- Na<sub>3</sub>AgO<sub>2</sub>(011) [Ibam]/Pb<sub>2</sub>O<sub>3</sub>(100) [P2<sub>1</sub>/c]: ML-r2SCAN+rVV10 with HSE06 band edges valence-band edge of the film above that of the substrate 0.88 eV
- La<sub>13</sub>Al<sub>2</sub> (P-1), La and Al on each other's sites, charge: 0: ML-r2SCAN antisite pair formation energy (nearby sites) 0.77 eV